Estimated by a model fitted to DFT

According to ML-HSE, substitutional lutetium on the titanium site neighboring substitutional carbon on the oxygen site in anatase titanium dioxide (remark: shallow levels aren't counted) has a (0/2−) defect level below the bottom of the conduction band of 0.16 eV.
At the ML-estimated HSE level, Ag on Zr's site next to interstitial Cr in monoclinic ZrO2 [P21/c] (remark: shallow levels aren't counted) shows a (2+/1+) defect level below the bottom of the conduction band of 4.31 eV.
According to estimated HSE, Mg on Al's site next to interstitial Cl in α-Al2O3 [R-3c] (remark: shallow levels aren't counted) has a (1−/2−) defect level below the bottom of the conduction band of 3.16 eV.
At the ML-estimated HSE level, Cu on Ga's site next to Sc on Ga's site in zinc-blende GaP [F-43m] (remark: shallow levels aren't counted) shows a (1−/2−) defect level below the bottom of the conduction band of 1.47 eV.
At the surrogate HSE level, substitutional nitrogen on the oxygen site neighboring substitutional barium on the gallium site in monoclinic gallium oxide (remark: shallow levels aren't counted) shows a (3+/2+) defect level below the bottom of the conduction band of 2.84 eV.
At the ML-HSE level, a nitrogen interstitial defect neighboring a lithium interstitial defect in monoclinic hafnium oxide (remark: shallow levels aren't counted) shows a (2+/0) defect level below the bottom of the conduction band of 3.45 eV.
According to estimated HSE, substitutional gallium on the silicon site neighboring a carbon-on-silicon antisite in zinc-blende silicon carbide (remark: shallow levels aren't counted) has a (0/1−) defect level below the bottom of the conduction band of 1.74 eV.
According to surrogate HSE, substitutional titanium on the gallium site neighboring substitutional titanium on the gallium site in hexagonal gallium nitride (remark: shallow levels aren't counted) has a (1+/0) defect level below the bottom of the conduction band of 0.45 eV.
At the surrogate HSE level, a nitrogen interstitial defect neighboring gold at a substitutional site in silicon-I (remark: shallow levels aren't counted) shows a (1+/0) defect level below the bottom of the conduction band of 1.01 eV.